PbCe8Cu2O20 (I4_1/a) / ML-r2SCAN and HSE06 / ε_s: 28.2
post-perovskite CaSnO3 / ML-r2SCAN meta-GGA / ε_s: 13.0
Ca2AlCr3O8 (P2_1) / ML-r2SCAN meta-GGA / ε_s: 11.4
BaCa7Cl8F8 (I4_1/amd) / ML-r2SCAN meta-GGA / ε_s: 9.2